compound & space group & case & method & remark & result \\
\hline
Ba$_{3}$Ga$_{3}$TaSi$_{2}$O$_{14}$ & P321 & - & ML-DFT-r2SCAN & without LO-TO splitting & top zone-centre optical mode 990 cm-1 \\
Sc$_{2}$PTe & Pbcm & - & ML-r2SCAN+rVV10 & - & predicted bandgap 0.00 eV \\
Si$_{2}$SnGe$_{2}$As$_{4}$ & Pmmm & - & ML-DFT-r2SCAN & - & intrinsic resistivity at 300 K 26.5 μΩ·cm \\
F-43m CdTe(110) on Fm-3m HfO2(110) & - & - & ML-r2SCAN+rVV10 with HSE06 band edges & - & valence band offset of CdTe with respect to HfO$_{2}$ 2.31 eV \\
LiZn$_{2}$Ga$_{2}$Fe$_{4}$Rh & P1 & - & ML-DFT-r2SCAN & - & bulk elastic modulus 128 GPa \\
Si3W4Ge4 & Immm & (011) surface & ML-RPBE & - & RPBE-calculated adsorption energy E$_{ads}$ for CO -1.42 eV \\
TaNbB$_{2}$(001) surface & P2$_{1}$/m & - & ML-DFT-r2SCAN & - & work function φ 3.72 eV \\
MnRh3 & Pmmm & (111) surface & ML-DFT-r2SCAN & - & surface energy per unit area 2.20 J/m² \\